These calculated values have been blurred a little, so none is exact.

The band offset shift (Al0.5Ga0.5As − GaAs) obtained with approximate DFT-HSE06 for Sc substituting for Al or Ga at the Al0.5Ga0.5As/GaAs(001) interface (impurity sheet density 1.56×10¹⁴ cm⁻²) is about 0.02 eV.
For the hafnium-oxygen pair (Hf_{In}–O_{i}) in monoclinic ZnGaInO4 (P2/m, long-range-ordered alloy), the complex binding energy (positive = bound) for (Hf_{In}-O_{i})^+ from Hf_{In}^+ + O_{i}^0 expected from approximate DFT-r2SCAN is about 0.5 eV.
Estimated Schottky barrier to the conduction band for a RuSb/GaN(0001) Schottky contact (remark: this method failed its lab check) (approximate r2SCAN with HSE06 band edges): 0.17 eV.
The predicted ΔEv (GaSb relative to Ag2BaSnSe4) for GaSb(111)A (F-43m) grown on Ag2BaSnSe4(010) (I222), using approximate r2SCAN+rVV10 with HSE06 band edges, is -0.43 eV.
Approximate r2SCAN+rVV10 | CuAl(11-2) (C2/m) grown on CuInS2(101) (I-42d) (remark: this method failed a lab check: work of separation) | work of separation per unit area | 1.5 J/m²
Applied to Nb3B2(100) (P4/mbm) grown on ZnSnSb2(100) (I-42d) (remark: this method failed a lab check: work of separation), approximate r2SCAN+rVV10 gives the work of separation per unit area as about 2.97 J/m².
